compound & space group & system & theory & remark & result \\
\hline
cadmium tin diphosphide (0 0 1) & P4̄m2 & from the bulk band edges & ML-hybrid DFT (HSE06) & - & ionization potential 4.9 eV \\
Sn₃Tc/a-HfO₂ gate stack & - & - & ML-DFT (r2SCAN) & a learned potential made the glass; this method failed a lab check & Φm,eff 4.2 eV \\
HfAl & Cmcm & - & ML-PBEsol + SOC & - & room-temperature resistivity 27 uOhm cm \\
ZnGaGeAs₃ & Cm & aluminum at the zinc position, defect formation energy minimized over growth conditions & ML-r2SCAN+rVV10 with HSE06 band edges & further charges may be stable & formation energy with the Fermi level at midgap 0.3 eV \\
Bi₃SbO₇ & P1̄ & ruthenium at the oxygen position, defect formation energy minimized over growth conditions & ML-r2SCAN with HSE06 band edges & further charges may be stable & formation energy with the Fermi level at midgap 3.8 eV \\
ScRu2RhC & P4/mmm & - & ML-DFT (r2SCAN) & - & bulk modulus 249 GPa \\
a-Hf₀.₉Y₀.₁O₁.₉₅ on InAlAs₂ & - & - & ML-r2SCAN with hybrid band edges & a learned potential made the glass; this method failed a lab check & conduction band offset (Hf₀.₉Y₀.₁O₁.₉₅ relative to InAlAs₂) 1.9 eV \\
CuScSnS₃ & Cmc2₁ & - & ML-GW (G0W0 from r2SCAN) & - & estimated electronic band gap 1.7 eV \\
Ra₂ZnO₃ (0 0 1) & C2/c & from the bulk band edges & ML-r2SCAN+U & - & ionization potential 4.2 eV \\
SrHfO₃ (001)–Ir (111) interface & - & - & ML-r2SCAN+rVV10 with HSE06 band edges & - & n-type Schottky barrier height 2.6 eV \\
Si-terminated La₂SiO₅ (010)–Be (0001) interface & - & - & ML-r2SCAN+rVV10 & this method failed a lab check & reversible work per unit area to separate the interface into two free surfaces 0.9 J/m^2 \\
rubidium hyperoxide & I4/mmm & - & an ML model of an optimally tuned hybrid with spin-orbit coupling & - & estimated electronic band gap 4.4 eV \\